# Approximate values from a learned model

According to ML-r2SCAN+rVV10, amorphous Ni42H30Si19O9 at 2.197 g/cm³ (remark: a learned potential made the glass) has an elastic modulus of 117 GPa.
At the ML-r2SCAN+rVV10 level, amorphous Ge7Sb2Te78Se13 (remark: a learned potential made the glass) shows an elastic modulus of 18.5 GPa.
According to ML-r2SCAN+rVV10, amorphous Si86Al14 oxynitride with 43% N (remark: a learned potential made the glass) has an elastic modulus of 153 GPa.
According to ML-r2SCAN+rVV10, glassy tellurium barium titanium oxide (Te0.58Ba0.36Ti0.06O1.64) (remark: a learned potential made the glass) has an elastic modulus of 34.6 GPa.
According to ML-r2SCAN+rVV10, glassy tungsten silicon oxide (W0.52Si0.48O2.52) (remark: a learned potential made the glass) has an elastic modulus of 43.1 GPa.
At the ML-r2SCAN+rVV10 level, amorphous Mo59La29Zr12 oxide (remark: a learned potential made the glass) shows an elastic modulus of 56 GPa.
At the ML-r²SCAN level, melt-quenched amorphous Fe-P-Ta (16 at.% P and 5 at.% Ta, balance Fe) (remark: a learned potential made the glass; the modulus is about 15% above a fully relaxed glass's) shows an elastic modulus of 149 GPa.
At the ML-r2SCAN+rVV10 level, glassy Ti-N-C-H (29 at.% N, 23 at.% C and 18 at.% H, balance Ti, ρ = 1.990 g/cm³) (remark: a learned potential made the glass) shows an elastic modulus of 136 GPa.
According to ML-r2SCAN+rVV10, glassy Te-Ag-Sn (12 at.% Ag and 5 at.% Sn, balance Te) (remark: a learned potential made the glass) has an elastic modulus of 25.4 GPa.
At the ML-r2SCAN+rVV10 level, glassy Hf-Te-Sn (35 at.% Te and 21 at.% Sn, balance Hf) (remark: a learned potential made the glass) shows an elastic modulus of 57 GPa.
According to ML-r2SCAN+rVV10, glassy Se-Te-Ge (24 at.% Te and 18 at.% Ge, balance Se) (remark: a learned potential made the glass) has an elastic modulus of 15.1 GPa.
At the ML-r²SCAN level, amorphous Fe59Mg17Cu13Si11 (remark: a learned potential made the glass; the modulus is about 15% above a fully relaxed glass's) shows an elastic modulus of 110 GPa.
At the ML-r2SCAN+rVV10 level, glassy Ta-Nb-Bi-O (cation ratio Ta:Nb:Bi = 83:10:7) (remark: a learned potential made the glass) shows an elastic modulus of 86 GPa.
At the ML-r2SCAN+rVV10 level, glassy S-Ge-Te (42 at.% Ge and 7 at.% Te, balance S) (remark: a learned potential made the glass) shows an elastic modulus of 26.2 GPa.
According to ML-r2SCAN+rVV10, amorphous Zn45La44Ga11 oxide (remark: a learned potential made the glass) has an elastic modulus of 81 GPa.
At the ML-r2SCAN+rVV10 level, glassy SiN0.064 (ρ = 2.512 g/cm³) (remark: a learned potential made the glass) shows an elastic modulus of 128 GPa.
At the ML-r2SCAN+rVV10 level, amorphous Al54Nb25Ta21 oxide (remark: a learned potential made the glass) shows an elastic modulus of 112 GPa.
At the ML-r2SCAN+rVV10 level, amorphous Ge63Ga5S8Se24 (remark: a learned potential made the glass) shows an elastic modulus of 56 GPa.
At the ML-r2SCAN+rVV10 level, melt-quenched amorphous Nb-Ta (45 at.% Ta, balance Nb, ρ = 2.179 g/cm³) (remark: a learned potential made the glass) shows an elastic modulus of 116 GPa.
At the ML-r2SCAN+rVV10 level, amorphous Sb61Ga39 oxide (remark: a learned potential made the glass) shows an elastic modulus of 96 GPa.
At the ML-r2SCAN+rVV10 level, glassy AlSiYON (33 at.% Al, 8.3 at.% Si, 2.6 at.% Y, 28 at.% O and 28 at.% N) (remark: a learned potential made the glass) shows an elastic modulus of 187 GPa.
According to ML-r2SCAN+rVV10, amorphous As32Si5Te31Se32 (remark: a learned potential made the glass) has an elastic modulus of 16.5 GPa.
According to ML-r2SCAN+rVV10, glassy SiAlON (23.6 at.% Si, 13.9 at.% Al, 51.2 at.% O and 11.2 at.% N) (remark: a learned potential made the glass) has an elastic modulus of 117 GPa.
At the ML-r2SCAN+rVV10 level, glassy HfYON (24.9 at.% Hf, 16.6 at.% Y, 26.3 at.% O and 32.2 at.% N) (remark: a learned potential made the glass) shows an elastic modulus of 134 GPa.
At the ML-r2SCAN+rVV10 level, glassy Sn-Se-Te-In (25 at.% Se, 11 at.% Te and 10 at.% In, balance Sn) (remark: a learned potential made the glass) shows an elastic modulus of 34.1 GPa.
According to ML-r2SCAN+rVV10, glassy silicon phosphorus oxide (Si0.65P0.35O2.175) (remark: a learned potential made the glass) has an elastic modulus of 60 GPa.
According to ML-r2SCAN+rVV10, glassy silicon aluminum yttrium magnesium oxide (Si0.32Al0.28Y0.27Mg0.13O1.595) (remark: a learned potential made the glass) has an elastic modulus of 105 GPa.
At the ML-r2SCAN+rVV10 level, glassy H-Ga-N (38 at.% Ga and 17 at.% N, balance H, ρ = 2.381 g/cm³) (remark: a learned potential made the glass) shows an elastic modulus of 138 GPa.
According to ML-r2SCAN+rVV10, glassy SiAlON (28.6 at.% Si, 7.1 at.% Al, 57.2 at.% O and 7.1 at.% N) (remark: a learned potential made the glass) has an elastic modulus of 91 GPa.
According to ML-r2SCAN+rVV10, glassy indium tin lanthanum oxide (In0.43Sn0.39La0.18O1.695) (remark: a learned potential made the glass) has an elastic modulus of 107 GPa.
At the ML-r2SCAN+rVV10 level, amorphous Na₂O/ZrO₂-doped TeO₂ (13.6 mol% Na₂O and 5.7 mol% ZrO₂) (remark: a learned potential made the glass) shows an elastic modulus of 41.6 GPa.
At the ML-r2SCAN+rVV10 level, amorphous Mo53Al47 oxide (remark: a learned potential made the glass) shows an elastic modulus of 67 GPa.